Compound; Space group; System; Theory; Remark; Result
Tl2Te5Se4; P-3m1, #164; at 300 K; ML-r2SCAN+rVV10; -; monoisotopic lattice thermal conductivity 0.57 W m-1 K-1
HfPd5Ge; P4/mmm, #123; -; ML-r2SCAN; -; unscreened plasma frequency 2.88 eV
KSF5; Cc, #9; -; ML-r2SCAN; without LO-TO splitting; highest-frequency Γ mode without LO–TO splitting 809 cm-1
MgPd on ZnS(110); -; -; ML-r2SCAN; -; γ_int 0.39 J/m²
Pmn21 Ag3AsS4(010) on C2/c MgGeO3(110); -; -; ML-r2SCAN+rVV10 with HSE06 band edges; -; VBM of Ag3AsS4 relative to MgGeO3 2.11 eV
Co3IrPd4; P4mm, #99; -; ML-r2SCAN; -; estimated Eg 0.00 eV
Cs6Te3Pb2Se3; P-1, #2; -; ML-r2SCAN+rVV10; -; estimated Eg 1.13 eV
TlNdAg2S3; Pnma, #62; -; ML-r2SCAN; -; hole effective mass mh* 1.00 mₑ